# Surrogate-model predictions (not simulated directly)

When Hf2SiN4 (No. 51) is calculated with ML-r2SCAN, the second-order elastic constant C12 is 135 GPa. When Pt5Si2 (platinum silicide) (No. 123) is calculated with ML-r2SCAN, the second-order elastic constant C12 is 212 GPa. We ran ML-r2SCAN on ScAl4InGa6Ni6 (No. 147) and found that its second-order elastic constant C12 is 85 GPa. We ran ML-r2SCAN on the V-Mo-Pd-Au compound V2MoPd6Au4 (No. 40) and found that its second-order elastic constant C12 is 132 GPa. When SrHf6Mg6Cu2O21 (No. 19) is calculated with ML-r2SCAN, the second-order elastic constant C12 is 110 GPa. We ran ML-r2SCAN on CaMn6P4 (calcium manganese phosphide) (No. 187) and found that its second-order elastic constant C12 is 28 GPa. When NiPdO2 (nickel palladium oxide) (No. 98) is calculated with ML-r²SCAN+U+rVV10, the second-order elastic constant C12 is 111 GPa. When Hf3Zr6Ti3CoAs5 (No. 156) is calculated with ML-r2SCAN, the second-order elastic constant C12 is 98 GPa. We ran ML-r2SCAN on FeCo5Ni7PdRh4 (P4/mmm) and found that its second-order elastic constant C12 is 153 GPa. We ran ML-r2SCAN on SrPd2GeP (No. 107) and found that its second-order elastic constant C12 is 48 GPa. When the Ti-Nb-Zn compound Ti5NbZn4 (No. 123) is calculated with ML-r2SCAN, the second-order elastic constant C12 is 108 GPa. When Sb5PdO4 (No. 123) is calculated with ML-r2SCAN, the second-order elastic constant C12 is 75 GPa. We ran ML-r2SCAN on Ca2YSc3As3Pt4Rh (No. 115) and found that its second-order elastic constant C12 is 85 GPa. We ran ML-r2SCAN on Sc5HfN4 (C2/m) and found that its second-order elastic constant C12 is 77 GPa. When CdHg2S3 (Imm2) is calculated with ML-r²SCAN+rVV10 and r²SCAN, the second-order elastic constant C12 is 42 GPa. We ran ML-r2SCAN on schafarzikite-type zinc antimonite and found that its second-order elastic constant C12 is 52 GPa. We ran ML-r2SCAN on Fe14SiAg (I4/mmm) and found that its second-order elastic constant C12 is 131 GPa. When the Hf-Fe-Zn compound Hf3FeZn8 (No. 160) is calculated with ML-r2SCAN, the second-order elastic constant C12 is 74 GPa. When the Nb-Al-V-Fe compound Nb3AlVFe (No. 160) is calculated with ML-r2SCAN, the second-order elastic constant C12 is 116 GPa. When the Y-Mn-Cr-Pt compound Y2Mn2Cr2Pt9 (No. 3) is calculated with ML-r2SCAN, the second-order elastic constant C12 is 129 GPa. We ran ML-r2SCAN on SrTeS2O2 (No. 63) and found that its second-order elastic constant C12 is 20 GPa. We ran ML-r2SCAN on LaFV (No. 189) and found that its second-order elastic constant C12 is 51 GPa. We ran ML-r²SCAN+U on RaEu2CoO5 (radium europium cobalt oxide) (No. 71) and found that its second-order elastic constant C12 is 59 GPa. When Ge3As2PSe9 (No. 2) is calculated with ML-r2SCAN, the second-order elastic constant C12 is 8 GPa. We ran ML-r2SCAN on V2Cu2GeCdP2 (P-4m2) and found that its second-order elastic constant C12 is 71 GPa. We ran ML-r2SCAN on the Ag-Sr compound Ag5Sr (No. 65) and found that its second-order elastic constant C12 is 53 GPa. When the Nb-Ru-Ni compound Nb4RuNi (No. 124) is calculated with ML-r2SCAN, the second-order elastic constant C12 is 170 GPa. When the Nb-Co-Pt compound Nb2Co2Pt (No. 127) is calculated with ML-r2SCAN, the second-order elastic constant C12 is 159 GPa. When Mn6Zn3Ag5PtRh9 (No. 63) is calculated with ML-r2SCAN, the second-order elastic constant C12 is 116 GPa. We ran ML-r²SCAN+U on K2NiO2 (potassium nickel oxide) (No. 139) and found that its second-order elastic constant C12 is 20 GPa. When BaYCuSb3 (barium yttrium copper antimonide) (No. 63) is calculated with ML-r²SCAN+rVV10, the second-order elastic constant C12 is 35 GPa. When Mg3Cu3(PO4)4 (No. 15) is calculated with ML-r2SCAN, the second-order elastic constant C12 is 69 GPa.